At the ML-r2SCAN with hybrid band edges level, Si₀.₆In₀.₄O₁.₈ on MoS₂ monolayer (remark: a learned potential made the glass; this method failed a lab check) shows a CBO (Si₀.₆In₀.₄O₁.₈ relative to MoS₂) of 0.6 eV.

At the ML-r2SCAN with hybrid band edges level, amorphous Zn0.9Lu0.1O1.05 on GaN (remark: a learned potential made the glass; this method failed a lab check) shows a CBO (Zn₀.₉Lu₀.₁O₁.₀₅ relative to GaN) of -0.6 eV.

According to ML-r2SCAN with hybrid band edges, amorphous Hf0.5Ti0.5O1.22N0.52 on AlGaAs2 (remark: a learned potential made the glass; this method failed a lab check) has a CBO (Hf₀.₅Ti₀.₅O₁.₂₂N₀.₅₂ relative to AlGaAs₂) of 0.0 eV.

According to ML-r2SCAN with hybrid band edges, amorphous Mg0.6Nb0.4O1.16N0.29 on GaN (remark: a learned potential made the glass; this method failed a lab check) has a CBO (Mg₀.₆Nb₀.₄O₁.₁₆N₀.₂₉ relative to GaN) of 0.7 eV.

At the ML-r2SCAN with hybrid band edges level, Lu₂Zr₂O₇ on GaN (remark: a learned potential made the glass; this method failed a lab check) shows a CBO (Lu₂Zr₂O₇ relative to GaN) of 1.5 eV.

At the ML-r2SCAN with hybrid band edges level, Sm₂O₃ on Ge (remark: a learned potential made the glass; this method failed a lab check; 4f levels left out) shows a CBO (Sm₂O₃ relative to Ge) of 2.3 eV.

According to ML-r2SCAN with hybrid band edges, amorphous Sm0.7Si0.3O1.65 on GaN (remark: a learned potential made the glass; this method failed a lab check; 4f levels left out) has a CBO (Sm₀.₇Si₀.₃O₁.₆₅ relative to GaN) of 2.1 eV.

At the ML-r2SCAN with hybrid band edges level, amorphous Al0.5Mg0.5O0.91P0.23 on monolayer WS2 (remark: a learned potential made the glass; this method failed a lab check) shows a CBO (Al₀.₅Mg₀.₅O₀.₉₁P₀.₂₃ relative to WS₂) of 2.3 eV.

According to ML-r2SCAN with hybrid band edges, DyNbO₄ on 4H-SiC (remark: a learned potential made the glass; this method failed a lab check; 4f levels left out) has a CBO (DyNbO₄ relative to 4H-SiC) of -0.2 eV.

At the ML-r2SCAN with hybrid band edges level, TiN₀.₅₂O₁.₂₂ on 4H-SiC (remark: a learned potential made the glass; this method failed a lab check) shows a CBO (Ti₁O₁.₂₂N₀.₅₂ relative to 4H-SiC) of -0.9 eV.

At the ML-r2SCAN with hybrid band edges level, NbScO₄ on MoTe₂ monolayer (remark: a learned potential made the glass; this method failed a lab check) shows a CBO (NbScO₄ relative to MoTe₂) of 0.6 eV.

At the ML-r2SCAN with hybrid band edges level, ScN₀.₁₄O₁.₂₉ on 4H-SiC (remark: a learned potential made the glass; this method failed a lab check) shows a CBO (Sc₁O₁.₂₉N₀.₁₄ relative to 4H-SiC) of 0.4 eV.

At the ML-r2SCAN with hybrid band edges level, Mg₀.₆Hf₀.₄O₁.₄ on 3C-SiC (remark: a learned potential made the glass; this method failed a lab check) shows a CBO (Mg₀.₆Hf₀.₄O₁.₄ relative to 3C-SiC) of 2.8 eV.

According to ML-r2SCAN with hybrid band edges, Ga₀.₉Ti₀.₁O₁.₁₃N₀.₂₈ on GaN (remark: a learned potential made the glass; this method failed a lab check) has a CBO (Ga₀.₉Ti₀.₁O₁.₁₃N₀.₂₈ relative to GaN) of 0.4 eV.

At the ML-r2SCAN with hybrid band edges level, Ti₀.₇Zn₀.₃O₁.₇ on GaN (remark: a learned potential made the glass; this method failed a lab check) shows a CBO (Ti₀.₇Zn₀.₃O₁.₇ relative to GaN) of 0.8 eV.

At the ML-r2SCAN with hybrid band edges level, Hf₀.₆B₀.₄O₁.₈ on 4H-SiC (remark: a learned potential made the glass; this method failed a lab check) shows a CBO (Hf₀.₆B₀.₄O₁.₈ relative to 4H-SiC) of 1.4 eV.

According to ML-r2SCAN with hybrid band edges, amorphous Sc0.6Ca0.4O1.3 on SiGe3 (remark: a learned potential made the glass; this method failed a lab check) has a CBO (Sc₀.₆Ca₀.₄O₁.₃ relative to SiGe₃) of 2.4 eV.

At the ML-r2SCAN with hybrid band edges level, Lu₀.₉Hf₀.₁O₁.₅₅ on GaN (remark: a learned potential made the glass; this method failed a lab check) shows a CBO (Lu₀.₉Hf₀.₁O₁.₅₅ relative to GaN) of 1.4 eV.

According to ML-r2SCAN with hybrid band edges, La₀.₆Sc₀.₄O₁.₅ on GaN (remark: a learned potential made the glass; this method failed a lab check) has a CBO (La₀.₆Sc₀.₄O₁.₅ relative to GaN) of 1.7 eV.

According to ML-r2SCAN with hybrid band edges, amorphous Si0.7Sm0.3O1.13N0.48 on GaN (remark: a learned potential made the glass; this method failed a lab check; 4f levels left out) has a CBO (Si₀.₇Sm₀.₃O₁.₁₃N₀.₄₈ relative to GaN) of 2.6 eV.

According to ML-r2SCAN with hybrid band edges, amorphous Zn0.7Zr0.3O0.79P0.34 on GaN (remark: a learned potential made the glass; this method failed a lab check) has a CBO (Zn₀.₇Zr₀.₃O₀.₇₉P₀.₃₄ relative to GaN) of 0.6 eV.

According to ML-r2SCAN with hybrid band edges, Ti₀.₆Zn₀.₄O₁.₆ on Ge (remark: a learned potential made the glass; this method failed a lab check) has a CBO (Ti₀.₆Zn₀.₄O₁.₆ relative to Ge) of 1.5 eV.

At the ML-r2SCAN with hybrid band edges level, amorphous P1O0.91N0.39 on GaN (remark: a learned potential made the glass; this method failed a lab check) shows a CBO (P₁O₀.₉₁N₀.₃₉ relative to GaN) of 4.2 eV.

At the ML-r2SCAN with hybrid band edges level, Nb₀.₈Zr₀.₂O₂.₄ on WSe₂ monolayer (remark: a learned potential made the glass; this method failed a lab check) shows a CBO (Nb₀.₈Zr₀.₂O₂.₄ relative to WSe₂) of -0.3 eV.

According to ML-r2SCAN with hybrid band edges, amorphous Y2O3 on Si (remark: a learned potential made the glass; this method failed a lab check) has a CBO (Y₂O₃ relative to Si) of 1.6 eV.

According to ML-r2SCAN with hybrid band edges, amorphous In2Ti2O7 on GaP (remark: a learned potential made the glass; this method failed a lab check) has a CBO (In₂Ti₂O₇ relative to GaP) of -0.1 eV.

According to ML-r2SCAN with hybrid band edges, Ta₀.₈Ba₀.₂O₂.₂ on InAlAs₂ (remark: a learned potential made the glass; this method failed a lab check) has a CBO (Ta₀.₈Ba₀.₂O₂.₂ relative to InAlAs₂) of 1.2 eV.

At the ML-r2SCAN with hybrid band edges level, B₀.₆Ta₀.₄O₁.₉ on WSe₂ monolayer (remark: a learned potential made the glass; this method failed a lab check) shows a CBO (B₀.₆Ta₀.₄O₁.₉ relative to WSe₂) of 0.6 eV.

At the ML-r2SCAN with hybrid band edges level, B₀.₉Al₀.₁O₁.₀₉N₀.₂₇ on MoTe₂ monolayer (remark: a learned potential made the glass; this method failed a lab check) shows a CBO (B₀.₉Al₀.₁O₁.₀₉N₀.₂₇ relative to MoTe₂) of 2.6 eV.

At the ML-r2SCAN with hybrid band edges level, amorphous Zr0.7Nb0.3O2.15 on GaSb (remark: a learned potential made the glass; this method failed a lab check) shows a CBO (Zr₀.₇Nb₀.₃O₂.₁₅ relative to GaSb) of 1.2 eV.

According to ML-r2SCAN with hybrid band edges, Hf₂Sc₂O₇ on InGaP₂ (remark: a learned potential made the glass; this method failed a lab check) has a CBO (Hf₂Sc₂O₇ relative to InGaP₂) of 2.0 eV.

At the ML-r2SCAN with hybrid band edges level, amorphous Hf0.6B0.4O1.8 on GaN (remark: a learned potential made the glass; this method failed a lab check) shows a CBO (Hf₀.₆B₀.₄O₁.₈ relative to GaN) of 2.6 eV.